Estimates from a network trained on simulations for known or invented materials (not first-principles results):

ML-r2SCAN+rVV10 run on Mg₉Ga₁₀Te₃As₆Se₁₂ (Cmcm, no. 63) finished: estimated band-gap energy = 1.18 eV
ML-r²SCAN run on K₃Ca₂RuWO₉ (P1, no. 1) finished: estimated band-gap energy = 1.37 eV
ML-r2SCAN+rVV10 run on Ba₄PdAu (C2/c, no. 15) finished: estimated band-gap energy = 0.00 eV
ML-r²SCAN run on CaTa₈Ge₂Te₁₀C₂ (Pmm2, no. 25) finished: estimated band-gap energy = 0.00 eV
ML-r²SCAN run on Lu₂Zn₃Sn₃Ge₆O₂₁ (C2, no. 5) finished: estimated band-gap energy = 2.81 eV
ML-r²SCAN run on Y6MgMn2Fe3Ru (F-43m) finished: estimated band-gap energy = 0.00 eV
ML-r²SCAN run on Ca3Cu2Zn9 (Immm) finished: estimated band-gap energy = 0.00 eV
ML-r²SCAN run on LaNi₂Ir₃ (P6/mmm, no. 191) finished: estimated band-gap energy = 0.00 eV
ML-r2SCAN+rVV10 run on AgHf₂Se₄ (P6₃/mmc, no. 194) finished: estimated band-gap energy = 0.00 eV
ML-r2SCAN+rVV10 run on Th₆H₁₁N₁₅O₆ (P1̄, no. 2) finished: estimated band-gap energy = 2.95 eV
ML-r²SCAN run on Sr₂AgZn₄In₃ (P4̄m2, no. 115) finished: estimated band-gap energy = 0.00 eV
ML-r²SCAN run on Ag₂NbIr₃ (P6₃/mmc, no. 194) finished: estimated band-gap energy = 0.00 eV
ML-r²SCAN run on AuBi₆Ge₂ (P6̄2m, no. 189) finished: estimated band-gap energy = 0.00 eV
ML-r2SCAN+rVV10 run on Nb₃CuSe₃ (P6₃/m, no. 176) finished: estimated band-gap energy = 0.00 eV
ML-r2SCAN+rVV10 run on Cs₆O(PO₄)Br (P6₃/mmc, no. 194) finished: estimated band-gap energy = 2.38 eV
ML-r²SCAN run on BaAg₅In (Pnma, no. 62) finished: estimated band-gap energy = 0.00 eV